Learned estimates of DFT results (not calculations):

Formula, Symmetry, Functional, Plasma frequency along the direction where it is highest [eV]
Cr5MgS10, P-1, ML-r²SCAN, 1.17
RuMoGe, Ima2, ML-r²SCAN, 2.71
Ni2BaAs2, I4/mmm, ML-r²SCAN, 5.17
Au4Cu5, P-1, ML-r²SCAN, 7.83
AlPdMn, Pnma, ML-r²SCAN, 5.46
ThSc2Se, Cmcm, ML-r²SCAN, 3.16
Ca9Ni3La, C2/m, ML-r²SCAN, 2.19
Mg9Tb27Cs2C22, P-3m1, ML-r²SCAN, 2.00
LaHfNb4Ge2MoPd3, Pmmm, ML-r²SCAN, 3.57
Sn2Nb9Ta4Zr3, Pmn2_1, ML-r²SCAN, 3.13
Ba3Y3Sn16Pt4, Pmna, ML-r²SCAN, 3.68
Ni2MnTa3US9, Pnma, ML-r²SCAN, 1.15
InPd3Sb, P2_1/m, ML-r²SCAN, 5.47
Pd5AlMn6, I4mm, ML-r²SCAN, 3.42
S8PdSn2, Immm, ML-r²SCAN, 1.70
MnLaP, I4_1md, ML-r²SCAN, 1.56